Machine-learning estimates (not calculations).

At the ML-r2SCAN with HSE06 band edges level, the point defect H_i in CuAlSeS (space group I212121) (remark: further charges may be stable) shows a (+/0) charge transition level above the VBM of 1.02 eV.
At the ML-r2SCAN with HSE06 band edges level, the point defect Zr_Sc in zinc scandium sulfide ZnSc2S4 (space group Fd-3m) (remark: further charges may be stable) shows a (+/0) charge transition level above the VBM of 1.59 eV.